Machine-learning estimates, not calculations

| Formula | Functional | Remark | Work of separation [J/m²] |
|---|---|---|---|
| tetragonal Mn₂Au(001) on a rhombohedral Ba₂PCl(101̄4) substrate | ML-r2SCAN+rVV10 | this method failed a lab check: work of separation | 1.22 |